Ba0.9Mg0.1O datasheet
ML-estimated high-frequency dielectric constant (typ.): 4.82
Similarly, the ML-estimated ion-clamped dielectric constant of Rb3CoF6 is 2.2.
If I recall correctly, Mn3V2H2O10 has an ML-estimated ion-clamped dielectric constant of 4.47.